Machine-learning estimates, not calculations

carborundum (space group F-43m), Va(Si)-mediated Zr(Si) diffusion, 3C, q=-1
functional: ML-estimated DFT-HSE06
migration barrier: 4.56 eV